At the ML-hybrid DFT (HSE06) level, KCu₃Cl₆ [#12] shows an estimated energy band gap of 0.3 eV.
At the ML-hybrid DFT (HSE06) level, Y₂W₂O₇ [#160] shows an estimated energy band gap of 1.2 eV.
At the ML-hybrid DFT (HSE06) level, Cr₂InSnSb₃O₁₄ [#63] shows an estimated energy band gap of 2.8 eV.
According to ML-hybrid DFT (HSE06), Bi2PdIrO8 [P2/m] has an estimated energy band gap of 0.0 eV.
At the ML-hybrid DFT (HSE06) level, Tl₃I₂Br [#107] shows an estimated energy band gap of 2.7 eV.
According to ML-hybrid DFT (HSE06), Cs3TlCe2S6 [C2/m] has an estimated energy band gap of 1.3 eV.
At the ML-GW (G₀W₀@r2SCAN) level, SiIrO4 [Pna21] shows an estimated energy band gap of 1.2 eV.
According to ML-hybrid DFT (HSE06), MgPtIrO₆ [#163] has an estimated energy band gap of 1.1 eV.
According to ML-hybrid DFT (HSE06), (H₃O)Cl·5H₂O [#57] has an estimated energy band gap of 6.8 eV.
At the ML-hybrid DFT (HSE06) level, Mg₅Tc₂O₁₂ [#12] shows an estimated energy band gap of 2.1 eV.
At the ML-hybrid DFT (HSE06) level, RbSrLaTiBr₉ [#6] shows an estimated energy band gap of 2.7 eV.
At the ML-hybrid DFT (HSE06) level, Zn₂Ru₂O₇ [#123] shows an estimated energy band gap of 1.2 eV.
According to ML-hybrid DFT (HSE06), As8Se9 [R-3m] has an estimated energy band gap of 0.1 eV.
At the ML-hybrid DFT (HSE06) level, Sc₂Ru₃In [#194] shows an estimated energy band gap of 0.0 eV.
According to ML-hybrid DFT (HSE06), Li₆Pu₃PdPb₂Cl₂₄ [#2] has an estimated energy band gap of 1.9 eV.
At the ML-hybrid DFT (HSE06) level, TlCaUCl₆ [#163] shows an estimated energy band gap of 3.2 eV.